Calculated results with some random noise added

| Crystal | Symmetry | System | Functional | Remark | Result |
|---|---|---|---|---|---|
| bixbyite In2O3 | - | nearest-neighbor pair of Sn replacing an In atom and N on the O site | approximate HSE06 | - | transition level above valence band (+2/+1) 1.35 eV |
| h-BN | - | nitrogen vacancy | approximate HSE06 | - | ε(0/-1) − E_V 3.95 eV |
| diamond | - | Al_C substitutional defect and one B atom in place of a host C atom side by side | approximate HSE06 | - | transition level above valence band (+1/0) -0.11 eV |
| alpha-Al2O3 | - | C atom occupying an O site next to a vacant O site | approximate HSE06 | the host may rearrange around C_O–v_O(+8); C_O–v_O(+8) may not be converged; C_O–v_O(+6) can rearrange into a lower defect; the host may rearrange around C_O–v_O(+6); C_O–v_O(+6) may not be converged | (+8/+6) level measured from the valence band maximum -0.05 eV |
| 4H-SiC | - | first-neighbour pair formed by the N-on-C substitution and N at a site normally held by C | approximate HSE06 | N_C–N_C(+1) may not be converged | energy of the +2/+1 transition above the valence band top 2.77 eV |
| w-AlN | - | complex of a vacant Al site and a missing N atom | approximate HSE06 | - | -1/-2 charge-state transition energy above the VBM 2.46 eV |
| monoclinic ZrO2 | - | V_O vacancy | approximate HSE06 | - | +1/0 thermodynamic level (from VBM) 3.84 eV |
| monoclinic HfO2 | P21/c | Ca_Hf substitutional defect adjacent to Sr substituting for Hf | approximate HSE06 | the host may rearrange around Ca_Hf–Sr_Hf(-1); the host may rearrange around Ca_Hf–Sr_Hf(-2) | ε(-1/-2) referenced to the valence band edge 0.78 eV |
| quartz (SiO2) | P3221 | 1NN complex of one C atom in place of a host O atom with C substituting for O | approximate HSE06 | - | transition level above valence band (0/-1) 6.01 eV |
| Hf0.5Zr0.5O2 in hafnia's polar orthorhombic form, with Hf and Zr in alternate (001) planes | - | Ta on Hf's site | approximate HSE06 | some electrons of Ta_Hf(-3) may be the host's own | -1/-3 charge-state transition energy above the VBM 5.33 eV |